Approximate values from a learned model for real and hypothetical materials (not calculations):

ML-DD-r2SCANH with spin-orbit coupling predicts that the sodium silver aluminum sulfide NaAgAl<sub>2</sub>S<sub>4</sub> [I-42m] has a lowest direct band-to-band transition energy minus band gap in DD-r2SCANH of 0.033 eV.

ML-r2SCAN+rVV10 predicts that the sodium rhenium chloride NaReCl<sub>6</sub> [C2/m] has an estimated energy gap including spin-orbit interaction of 0.01 eV.

ML-r2SCAN+rVV10 predicts that a (11-20)-oriented surface of ordered MgS<sub>0.25</sub>Se<sub>0.75</sub> [R3m] (from the bulk band edges) has an E<sub>vac</sub> − E<sub>CBM</sub> of 3.21 eV.

ML-r2SCAN gives LaSb<sub>3</sub>O<sub>9</sub> [Cmcm] (at 300 K) a coherence contribution to lattice thermal conductivity in percent of 5.3.

ML-r2SCAN gives the thorium iron phosphide ThFeP [P4/nmm] an optical reflectivity R at 450 nm of 45.4 %.

ML-r2SCAN+rVV10 gives In<sub>3</sub>AgP<sub>2</sub>Se<sub>2</sub> [P-4m2] a ΔE<sub>f</sub> with SOC of -0.42 eV atom⁻¹.

ML-r2SCAN gives BaTe<sub>4</sub>O<sub>13</sub> [C2/c] an estimated volume deformation potential of the band gap a<sub>V</sub> of -4.68 eV.

ML-r2SCAN+rVV10 predicts that C<sub>16</sub>Cu<sub>11</sub>RbN<sub>4</sub>O<sub>3</sub> [P-1] has an energy offset between the first and second valence bands of 0.035 eV.

ML-r2SCAN gives intermetallic Sc<sub>7</sub>Al [Fm-3m] an interband ε<sub>2</sub> averaged over 800–2500 nm of 44.4.

ML-r2SCAN predicts that Ba<sub>3</sub>Sc<sub>8</sub>Sb<sub>2</sub>Ir<sub>3</sub> [Pnma] has an estimated energy gap including spin-orbit interaction of 0.00 eV.

ML-r2SCAN predicts that CaHf3As4 [R-3m] has a mean atomic volume of 21.2 Å3/atom.

ML-r2SCAN predicts that the (110) surface of Cd2P2O7 [C2/m] (from the bulk band edges) has an E<sub>vac</sub> − E<sub>CBM</sub> of 3.54 eV.